Sr5Ge2Bi2Se2S10 in No. 2 / ML-r2SCAN+rVV10 / effective mass of electrons 0.60 m_e